# A fitted model's guesses (not simulated directly)

compound  space group  method  cv at 298 K [J g⁻¹ K⁻¹]
Au2InGa2  P63/mmc, #194  ML-DFT (r2SCAN)  0.188
Li3Co4Ag3F14  C2, #5  ML-r2SCAN+U  0.610
K4PbO4  I4/mmm, #139  ML-r2SCAN+U  0.469
Cs4Ge2Au6S21  Cc, #9  ML-r2SCAN+rVV10  0.290
TbAl2CuRh  P-3m1  ML-DFT (r2SCAN)  0.300
ZrNbO4H  P2221  ML-DFT (r2SCAN)  0.489
YMg9Ti5Ni3  P4/nmm, #129  ML-DFT (r2SCAN)  0.579
LaYO3  P4bm, #100  ML-DFT (r2SCAN)  0.378
Ca7NiIr2O12  R32, #155  ML-r2SCAN+U  0.493
K2GaI3  Immm  ML-r2SCAN+rVV10  0.279
Ag2Ga2Te3Se  C2, #5  ML-r2SCAN+rVV10  0.235
Al6As  R-3m, #166  ML-DFT (r2SCAN)  0.659
Cs3ZnInSn3  Pc, #7  ML-DFT (r2SCAN)  0.210
Ba3MgIrO6  R-3c, #167  ML-DFT (r2SCAN)  0.319
CdIn2ZrN4  I-42m, #121  ML-DFT (r2SCAN)  0.322
MgGeTe2  P3m1, #156  ML-r2SCAN+rVV10  0.269
Na2LiPSe4  I-4, #82  ML-r2SCAN+rVV10  0.459
K10NaLu3Ta2Si9O33  P-1, #2  ML-DFT (r2SCAN)  0.503
LaY3Te3P  P1, #1  ML-r2SCAN+rVV10  0.235
NaI  P-6m2, #187  ML-r2SCAN+rVV10  0.325
Ca5Dy8Zn4O21  I4/m, #87  ML-DFT (r2SCAN)  0.371
Zr3TeO8  Pca21, #29  ML-DFT (r2SCAN)  0.431
DyHCl2  P63/mmc, #194  ML-r2SCAN+rVV10  0.313
Ta5Zn4  I4/m, #87  ML-DFT (r2SCAN)  0.183